A fitted model's guesses for materials that may not exist

ML-r²SCAN+rVV10 run on Ag2SbTeSe2 (010) surface (space group Cmc2_1, No. 36) finished: surface energy = 0.28 J/m²
ML-r2SCAN meta-GGA run on Nb6Al18Ag2W9 (01-18) surface (space group R-3m, No. 166) finished: surface energy = 2.10 J/m²
ML-r2SCAN meta-GGA run on Sc6Ge2PTe3 (111) surface (space group C2/m, No. 12) finished: surface energy = 0.74 J/m²
ML-r²SCAN+rVV10 run on C6H11NO4 (001) surface (space group C2, No. 5) finished: surface energy = 0.19 J/m²
ML-r²SCAN+rVV10 run on Ru3Pd2 (space group R-3m), (0001) surface finished: surface energy = 1.60 J/m²
ML-r2SCAN meta-GGA run on NaNi8Al6Bi2 (112) surface (space group P4/mmm, No. 123) finished: surface energy = 1.04 J/m²
ML-r2SCAN meta-GGA run on BaTeO4 (10-1) surface (space group P2_1/c, No. 14) finished: surface energy = 0.58 J/m²
ML-r2SCAN meta-GGA run on Ga2SeS2 (010) surface (space group Cc, No. 9) finished: surface energy = 0.46 J/m²
ML-r2SCAN meta-GGA run on Ca8Hf3Ta4O24 (001) surface (space group I4/mmm, No. 139) finished: surface energy = 1.18 J/m²
ML-r2SCAN meta-GGA run on Ti4Zn3Cu5Au8 (101) surface (space group P4/mmm, No. 123) finished: surface energy = 1.45 J/m²
ML-r2SCAN meta-GGA run on YBi5Si3MoO18 (space group P1), (01-1) surface finished: surface energy = 0.69 J/m²
ML-r2SCAN meta-GGA run on ordered Zr0.5Ti0.5Nb (001) surface (space group P4mm, No. 99) finished: surface energy = 1.64 J/m²
ML-r2SCAN meta-GGA run on AcSnLa (151) surface (space group Cmmm, No. 65) finished: surface energy = 0.78 J/m²
ML-r2SCAN meta-GGA run on GaP (space group P63mc), (10-13) surface finished: surface energy = 1.02 J/m²
ML-r²SCAN+rVV10 run on AuCuSnGaTe4 (110) surface (space group I-4, No. 82) finished: surface energy = 0.37 J/m²
ML-r2SCAN meta-GGA run on AlN (100) surface (space group F-43m, No. 216) finished: surface energy = 3.23 J/m²